Estimates, from a fitted model

For each compound: ML-estimated total thermal conductivity [W/(m K)]; ML-estimated melting temperature [kelvin]; ML-estimated highest phonon frequency [cm⁻¹]; ML-estimated characteristic Debye temperature [K]; ML-estimated enthalpy of formation [eV per atom]
CeOGaSe2 = 1.30, 1500, 521, 240, -2.05
Ti0.3Ta0.7C0.95 = 43.4, 3700, 678, 660, -0.86
La0.75Gd0.25Cl3 = 1.10, 1000, 256, 230, -2.75
Mg4MoSe2O12 = 2.18, 1300, 995, 420, -2.11
NaI2 = 0.67, 560, 163, 110, -0.93
Al0.87B0.13N = 10.6, 2200, 956, 940, -1.55
AlCrRu2 = 18.9, 2000, 307, 460, -0.34
Rb4Sm3F13 = 1.61, 1200, 433, 250, -3.83
TaCr0.1Ag2.9 = 24.7, 1300, 204, 240, 0.19
Mg8SiSn3 = 3.84, 1100, 254, 390, -0.26
K2SiSb2 = 1.49, 910, 408, 170, -0.40
YPNi = 15.2, 1800, 317, 390, -1.28
Ba2P = 3.18, 1300, 198, 160, -0.95
Mg0.9Cu0.1O = 10.4, 2300, 590, 820, -2.86
YIO = 3.53, 1700, 524, 220, -3.02
Mg0.999Tm0.001WO4 = 4.41, 1700, 919, 450, -2.63